Values estimated by a neural network for possibly hypothetical materials (not simulated directly)

crystal, symmetry, functional, remark, maximum zone-center phonon frequency (no LO-TO splitting) [cm-1]
TaAs6O12, "C2/m, monoclinic", ML-r²SCAN, without LO-TO splitting, 909
Tl2SnBr4, "P4/mmm, tetragonal", ML-r2SCAN+rVV10, without LO-TO splitting, 138
Sr3In2P4, "P31m, trigonal", ML-r2SCAN+rVV10, without LO-TO splitting, 311
Rb2Ba6Cr2ON8, "P-1, triclinic", ML-r²SCAN, without LO-TO splitting, 851
Al4Si2P9Pd3O37, Cc, ML-r²SCAN, without LO-TO splitting, 1309
Ag4TiGe3Te8, "R-3m, rhombohedral", ML-r²SCAN, without LO-TO splitting, 179
Ba2HfSnO6, "Fm-3m, cubic", ML-r²SCAN, without LO-TO splitting, 786
Ag3RuO3F3, "R3, rhombohedral", ML-r²SCAN, without LO-TO splitting, 731
Ag2Al4O7, P4/n, ML-PBEsol, without LO-TO splitting, 905
RbLuO2, "R-3m, rhombohedral", ML-HSE06, without LO-TO splitting, 501
FeNiSbF9, P-1, ML-r²SCAN, without LO-TO splitting, 631
Tl3GaSb4, "P-43m, cubic", ML-r2SCAN+rVV10, without LO-TO splitting, 175
TaNbCuO6, Pbcn, ML-r2SCAN+U, without LO-TO splitting, 900
C16H14CdN6S4, "P-1, triclinic", ML-r2SCANh, without LO-TO splitting, 3341
Na3RbBe2F8, P21/c, ML-r²SCAN, without LO-TO splitting, 907
Ba2SrSn3Te6, "Imm2, orthorhombic", ML-r2SCAN+rVV10, without LO-TO splitting, 147
In3Al3SiS8, P-1, ML-r2SCAN+rVV10, without LO-TO splitting, 549
FePbF5, "C2/c, monoclinic", ML-r²SCAN, without LO-TO splitting, 544
Na2La2Ti2GeO10, I4/mmm, ML-r²SCAN, without LO-TO splitting, 912
Cs3ZnBr5, "Pnma, orthorhombic", ML-r2SCAN+rVV10, without LO-TO splitting, 226
CsScGaSbO5, "P-1, triclinic", ML-r²SCAN, without LO-TO splitting, 787
AlSF, "R3m, rhombohedral", ML-r2SCAN+rVV10, without LO-TO splitting, 630
H14C14BrN3O5, "Cm, monoclinic", ML-r²SCAN, without LO-TO splitting, 3420
InY3N4, "Pm, monoclinic", ML-r2SCANh, without LO-TO splitting, 610